amorphous H8Sr28Zn64 (2.066 g/cc)
functional: ML-r2SCAN+rVV10
remark: a learned potential made the glass
ΔE_f: -0.16 eV/atom